formula, symmetry, theory, birefringence at long wavelengths
AlAs3O3F12, P41, ML-r2SCAN shifted to the HSE06 gap, 0.014